Approximate values from a learned model for real and hypothetical materials

NaSrLa31Ge7Bi16 in P1; ML-DFT-PBEsol; K$_{0}$: 51 GPa
amorphous Mg$_{0.38}$Al$_{0.37}$Hf$_{0.25}$O$_{1.44}$; ML-r²SCAN+rVV10 (remark: a learned potential made the glass); formation energy relative to the pure elements: -3.3 eV per atom